Estimates, from a fitted model

Columns: ML-estimated C_11 [gigapascals]; ML-estimated modulus of elasticity [GPa]
sodium lutetium fluoride (NaLuF4) (I4_1/a): 127, 83
Au0.95O0.05: 190, 71
rubidium phosphide (Rb3P): 22.1, 14.0
SrCuAgF5: 87, 54
Nd0.95Sr0.05: 51, 39.3
Yb7InNi4N12: 289, 202
Mn2.02Al0.904Co0.0108Au1.0652: 127, 116
BeS0.01O0.99: 432, 373
Cs0.8K0.2I: 26.1, 16.9
In2CuS4: 100, 63
CsPr3P2S10: 66, 51
Cd2Si: 107, 83
RbNbS3: 45.6, 37.6
Mo0.4Ru1.6: 496, 417
CrRhPb: 161, 93
HoBiSb2O8: 252, 171
RbBeF3: 40.8, 31.1
Ni0.11Co0.89Cr2O4: 264, 196
Zr2YAl: 119, 104
K4PbCl6: 30.0, 21.1
Au2GaHf: 166, 76
Al1.6Pt2.4: 311, 203
TbFe2B2C: 318, 231
Ti3ZrB: 212, 168
SrIr1.4Co0.6: 181, 122
SrLiF3: 132, 111
SrOsF6: 71, 57
Im-3m Ti0.57V0.43: 148, 80
CaZn2Cl6: 42.6, 24.7
Nb0.99Ba0.01: 240, 85
FeAlCu2: 152, 145
ZrSi3: 235, 234